Estimates, from a fitted model

# ML-estimated relative permittivity; ML-estimated Debye characteristic temperature [kelvins]; ML-estimated tensile modulus [GPa]; ML-estimated thermal conductivity [W/(m K)]; ML-estimated formation enthalpy [eV/atom]
KAgMoO4 | 7.7 218 32 1.0 -1.73
PHO2 | 4.47 277 23 4.0 -1.64
Yb2Ti2S2O5 | 30.5 399 170 3.0 -3.06
Ti0.85Zr0.15PbO3 | 118 311 110 1.8 -2.55
Pt(TiO3)2 | 31.1 556 260 10 -2.39
Rb3In2Bi9S18 | 45.2 181 43 0.53 -0.56
Ca0.94Se0.06Co0.92Al0.16Si1.92O6 | 8.3 599 160 3.6 -2.91
In6SbAs4P | 15.5 240 69 4.9 -0.27
CdP14 | 11.4 324 57 4.1 -0.07
Bi2S6O21 | 14.8 296 49 1.5 -1.36
LiMgVS4 | 10.0 323 47 1.6 -1.18
AsCrO3 | 11.4 445 130 4.2 -1.85
Be0.2Mg0.8O | 9.8 928 300 17 -3.11
Pr2Sm2WO9 | 22.4 393 170 1.2 -3.40
BaHfSe3 | 48.9 213 72 0.9 -1.88
Mn0.9Ca0.1O | 19.9 502 140 3.6 -2.11
Na3Li6Au2Br3O15 | 7.2 315 56 1.4 -1.09
Tm2Mg3Zn3Ge2O13 | 10.2 475 160 3.6 -2.71
SiMoP2O10 | 6.4 446 80 3.9 -2.41
La6P4CaS20 | 12.4 281 56 1.2 -1.60
Pr2Cu2S5 | 18.6 302 90 1.0 -1.50
EuAs2BiO8 | 14.4 340 110 2.9 -2.01
O0.2S0.8 | 5.3 194 17 2.4 -0.32
CGaN2 | 8.4 402 90 9 -0.12